Estimated by a model fitted to DFT

estimated HSE06 gives substitutional B on the Si site immediately neighbouring a single S atom replacing N in β-Si3N4 a defect-pair binding energy for B_Si(-1) + S_N(+1) → B_Si–S_N(0) of 1.85 eV.
ML-predicted HSE06 predicts that the S_O-V_Zr pair in baddeleyite (ZrO2) (remark: shallow levels aren't counted) has a -2/-4 charge-state transition energy above the VBM of 3.21 eV.